# Properties predicted by machine learning for possibly hypothetical materials (not first-principles results)

Compound  Method  Remark  Ideal work of separation (W<sub>sep</sub>) [J m-2]
Rh(001) in contact with MoO<sub>2</sub>(010)  ML-r2SCAN+rVV10  this method failed a lab check  2.23
Pt<sub>3</sub>Sn(111) in contact with Ca-terminated CaTiO<sub>3</sub>(010)  ML-r2SCAN+rVV10  this method failed a lab check  1.08
Cu(111) in contact with Al-terminated Ta<sub>2</sub>AlC(0001)  ML-r2SCAN+rVV10  this method failed a lab check  3.60
Mg(0001) in contact with ZnTiO<sub>3</sub>(0001)  ML-r2SCAN+rVV10  this method failed a lab check  1.47
Rh(111) on Ga2O3(11−20) (corundum structure)  ML-r2SCAN+rVV10  this method failed a lab check  1.73
Pd(001) in contact with ZrN(001)  ML-r2SCAN+rVV10  this method failed a lab check  3.61
Sn(100) in contact with TiN(001)  ML-r2SCAN+rVV10  this method failed a lab check  1.06
Pt(001) in contact with Al-terminated Ti<sub>3</sub>AlC<sub>2</sub>(0001)  ML-r2SCAN+rVV10  this method failed a lab check  5.21
Li(110) in contact with tetragonal zirconia-type ZrO<sub>2</sub>(001)  ML-r2SCAN+rVV10  this method failed a lab check  1.48
Ga(010) in contact with Hf-terminated HfB<sub>2</sub>(0001)  ML-r2SCAN+rVV10  this method failed a lab check  3.58
Ir(001) in contact with HfC(110)  ML-r2SCAN+rVV10  this method failed a lab check  5.45
CuPd(110) in contact with Ni<sub>2</sub>Si(100)  ML-r2SCAN+rVV10  this method failed a lab check  3.48
Sc(0001) in contact with corundum-type Al<sub>2</sub>O<sub>3</sub>(0001)  ML-r2SCAN+rVV10  this method failed a lab check  2.04
Al(001) in contact with Zr-terminated CaZrO<sub>3</sub>(010)  ML-r2SCAN+rVV10  this method failed a lab check  1.26
Pt(111) on SrMoO3(110) (cubic perovskite structure)  ML-r2SCAN+rVV10  this method failed a lab check  2.14
CuAu(101) in contact with ZrC(001)  ML-r2SCAN+rVV10  this method failed a lab check  2.21
Ce(001) in contact with Sr-terminated SrHfO<sub>3</sub>(101)  ML-r2SCAN+rVV10  this method failed a lab check  1.27
CoAl(110) in contact with NbC(001)  ML-r2SCAN+rVV10  this method failed a lab check  2.65
Rh(001) in contact with Na<sub>2</sub>O(110)  ML-r2SCAN+rVV10  this method failed a lab check  1.51
Ni(001) in contact with Al-terminated Ti<sub>3</sub>AlC<sub>2</sub>(0001)  ML-r2SCAN+rVV10  this method failed a lab check  4.54
Ag(001) in contact with Ta<sub>2</sub>Si(101)  ML-r2SCAN+rVV10  this method failed a lab check  2.68
Al(001) in contact with MgCO<sub>3</sub>(10−14)  ML-r2SCAN+rVV10  this method failed a lab check  0.33
Os(0001) in contact with WO<sub>2</sub>(111)  ML-r2SCAN+rVV10  this method failed a lab check  2.37
Ni(111) in contact with KCl(001)  ML-r2SCAN+rVV10  this method failed a lab check  0.45